According to ML-r2SCAN, amorphous Hf65Sr30Si5 oxide (remark: a learned potential made the glass) has a static dielectric constant of 15.6.